ML-HSE predicts that Li₂BaP₂O₇ [C2/c] has a predicted band gap of 7.35 eV.